Estimated by a model fitted to DFT

Task: estimate the surrogate r2SCAN result for interstitial Ru diffusion in SiC in P63mc (4H, charge +3).
Answer: long-range migration barrier 2.87 eV